# Properties predicted by machine learning for possibly hypothetical materials (not simulated directly)

According to ML-r²SCAN+rVV10, Sr3Th9P14 (C2) has an effective hole mass of 1.18 m_0. At the ML-r²SCAN level, Na₃MoO₃F₃ (R3) shows an effective hole mass of 17.1 m_0. At the ML-r²SCAN+rVV10 level, PtBr₂ (P2₁/c) shows an effective hole mass of 2.05 m_0. According to ML-r²SCAN+rVV10, Rb₂YGaBr₆ (R-3) has an effective hole mass of 0.97 m_0. According to ML-r²SCAN, Sr₆ZnIn₂GeO₁₂ (C2/m) has an effective hole mass of 2.37 m_0. At the ML-r²SCAN level, Zn₉B₂N₈ (P2₁3) shows an effective hole mass of 2.66 m_0. According to ML-r²SCAN+rVV10, P₁₂H₈F₃N₃Cl (P-1) has an effective hole mass of 4.3 m_0. At the ML-r²SCAN+rVV10 level, H₁₈C₇SBrN₅ (P-4m2) shows an effective hole mass of 8.0 m_0. At the ML-r²SCAN+rVV10 level, BaIn2Te4 (I422) shows an effective hole mass of 0.65 m_0. At the ML-r²SCAN+rVV10 level, SrYIn4Br6Cl3 (C2/c) shows an effective hole mass of 1.48 m_0. At the ML-r²SCAN+U level, Cu₅(HPO₄)₂(PO₄)₂·4H₂O (C2/c) shows an effective hole mass of 11.7 m_0. According to ML-r²SCAN+U, LaTi₃O₆ (C2/c) has an effective hole mass of 9.7 m_0.